Machine-learning estimates for possibly hypothetical materials (not simulated directly).

Calculations on BaO6PtTe [P312] with ML-r²SCAN yield a bulk elastic modulus of 103 GPa.
Calculations on O-site Cl (ClO) in Bi6O15P2Zn [C2] (in the growth environment that most promotes this defect) with ML-r2SCAN with HSE06 band edges (remark: further charges may be stable) yield a midgap formation energy of 0.96 eV.
With ML-r2SCAN with hybrid band edges, we obtain for a-Si0.9Al0.1O1.95 on 1L-WSe2 (remark: a learned potential made the glass; this method failed a lab check) a band offset CBM(Si0.9Al0.1O1.95) − CBM(WSe2) of 2.22 eV.
Calculations on AlHO4Si phase Egg (evaluated at temperature T = 300 K) with ML-r²SCAN yield a kL (no isotope scattering) of 21.1 W/m-K.